Machine-learning estimates, not calculations

## rhombohedral PtCoO2 (11-20)/cubic LaSn3 (111)
ML-estimated r2SCAN+rVV10 results
ideal work of separation (W_sep): 2.41 J/m^2

## cubic CdSe (110)/tetragonal MgSiAs2 (100)
ML-estimated r2SCAN+rVV10 results
ideal work of separation (W_sep): 0.79 J/m^2

## cubic Al (100)/tetragonal InGaAs2 (100) [zincblende (110)]
ML-estimated r2SCAN+rVV10 results
remark: this method failed a lab check: work of separation
ideal work of separation (W_sep): 1.11 J/m^2

## I4/mcm CuAl2(110) on P-6m2 GaSe(0001)
ML-estimated r2SCAN+rVV10 results
remark: this method failed a lab check: work of separation
ideal work of separation (W_sep): 0.36 J/m^2

## cubic RuAl (100)/orthorhombic MgTe2O5 (010)
ML-estimated r2SCAN+rVV10 results
remark: this method failed a lab check: work of separation
ideal work of separation (W_sep): 1.69 J/m^2

## monoclinic CoGe (110)/orthorhombic YGe (010)
ML-estimated r2SCAN+rVV10 results
ideal work of separation (W_sep): 2.69 J/m^2

## tetragonal InGaSb2 (100) [zincblende (110)]/hexagonal LiO (11-20)
ML-estimated r2SCAN+rVV10 results
ideal work of separation (W_sep): 0.72 J/m^2

## Fm-3m Pd(110) on C2/m Sr2Ru3O10(10-1)
ML-estimated r2SCAN+rVV10 results
ideal work of separation (W_sep): 2.24 J/m^2

## rhombohedral Sb (0001)/cubic Pd3Sn (111)
ML-estimated r2SCAN+rVV10 results
ideal work of separation (W_sep): 1.29 J/m^2

## tetragonal FePd (001)/orthorhombic CdP2 (110)
ML-estimated r2SCAN+rVV10 results
remark: this method failed a lab check: work of separation
ideal work of separation (W_sep): 2.47 J/m^2

## Pnma CoB(001) on Pmc21 AlInN2(100) [wurtzite (11-20)]
ML-estimated r2SCAN+rVV10 results
remark: this method failed a lab check: work of separation
ideal work of separation (W_sep): 2.74 J/m^2

## tetragonal CoGa3 (111)/cubic PdCu3 (111)
ML-estimated r2SCAN+rVV10 results
ideal work of separation (W_sep): 2.7 J/m^2